Surrogate-model predictions

monoclinic HfO2, P on O's site next to Y on Hf's site
functional: estimated HSE06
remark: shallow levels aren't counted
thermodynamic charge transition level (+2/+1) from the valence band: 2.63 eV

cubic In2O3, complex of B occupying one In site and Be on the In sublattice at nearest-neighbour separation
functional: ML-predicted HSE06
remark: shallow levels aren't counted
ε(+1/0) above the valence band maximum: 1.09 eV

zincite (ZnO), Hf_Zn-V_O complex
functional: estimated HSE06
remark: shallow levels aren't counted
ε(+4/+2) referenced to the valence band edge: 0.87 eV

3C-SiC, Te_C-N_i complex
functional: estimated HSE06
remark: shallow levels aren't counted
+2/+1 charge-state transition energy above the VBM: 0.23 eV